Machine-learning estimates, not calculations

When the 1NN complex of the F_O substitutional defect with Mo substituting for Sn in rutile SnO2 is calculated with estimated HSE06 (remark: shallow levels aren't counted), the transition level below conduction band (+2/+1) is 0.71 eV. When the interstitial Be atom in the +2 charge state in cuprite Cu2O is calculated with ML-HSE06, the migration enthalpy is 0.61 eV.